Surrogate-model predictions

crystal	space group	system	theory	result
4H-SiC	P63mc	nearest-neighbour pair of the Al-on-C substitution and interstitial N	ML-predicted HSE06	binding energy (positive if they attract) (Al_C(-1) + N_i(-1) → Al_C–N_i(-2)) -0.3 eV
β-Ga2O3	-	nearest-neighbour configuration of substitutional Y on the Ga site and substitutional Ge on the Ga site	ML-estimated HSE06	binding energy (positive if they attract) (Ge_Ga(+1) + Y_Ga(0) → Ge_Ga–Y_Ga(+1)) 0.05 eV
germanium	-	In on Ge's site next to interstitial Cl	ML-predicted HSE06	neutral complex dissociation energy 1.22 eV
2H-WSe2	P63/mmc	P on Se's site next to S on Se's site	ML-predicted HSE06	binding energy (positive if they attract) (P_Se(0) + S_Se(0) → P_Se–S_Se(0)) -0.02 eV
hexagonal La2O3	-	nearest-neighbour configuration of Sc occupying one La site and the La_O substitutional defect	estimated HSE06	binding energy for all-neutral constituents 1.33 eV
diamond	-	one Sc atom in place of a host C atom with Pt substituting for C as its nearest neighbour	ML-HSE06	binding energy of the 0 complex 4 eV
baddeleyite-type HfO2	-	nearest-neighbor pair of substitutional In on the Hf sublattice and a Be_Hf substitution	ML-predicted HSE06	binding energy for all-neutral constituents 1.25 eV
SiGe, ordered as zinc blende (the real alloy is random)	-	1NN complex of the C-on-Ge substitution with one F atom in an interstitial position	ML-predicted HSE06	complex binding energy for total charge +1 0.46 eV
zinc-blende GaAs	-	nearest-neighbor pair of substitutional La on the Ga sublattice and In substituting for Ga	surrogate HSE06	energy lowering upon pairing, In_Ga(0) + La_Ga(0) → In_Ga–La_Ga(0) -0.03 eV
rutile GeO2	-	first-neighbour pair formed by the Br_O substitutional defect and one C atom in place of a host O atom	ML-HSE06	neutral-state association energy 2.3 eV
zircon, ZrSiO4	-	Ta on Si's site next to interstitial Cr	ML-predicted HSE06	defect-pair binding energy for Ta_Si(+1) + Cr_i(+3) → Ta_Si–Cr_i(+4) -0.92 eV
ceria (CeO2)	-	Sb at a site normally held by Ce and Ti occupying one Ce site on neighbouring sites	ML-HSE06	binding energy (positive if they attract) (Sb_Ce(-1) + Ti_Ce(0) → Sb_Ce–Ti_Ce(-1)) 0.3 eV
zinc-blende GaP	-	F atom occupying a P site paired with substitutional S on the P sublattice	ML-HSE06	energy lowering upon pairing, F_P(0) + S_P(+1) → F_P–S_P(+1) 0.57 eV
molybdenite (MoS2)	P63/mmc	complex of Re at a Mo site and substitutional Re on the Mo sublattice	surrogate HSE06	binding energy of the neutral pair 0.26 eV
wurtzite AlN	P63mc	vacancy on the Al sublattice as a nearest neighbour of a vacancy left by a missing Al atom	estimated HSE06	energy lowering upon pairing, v_Al(+1) + v_Al(+1) → v_Al–v_Al(+2) 0.52 eV
HfZrO4	Pc	F on the O sublattice next to the Be_Zr substitutional defect, an ordered alloy	surrogate HSE06	complex binding energy, Be_Zr(+1) + F_O(+1) → Be_Zr–F_O(+2) 0.53 eV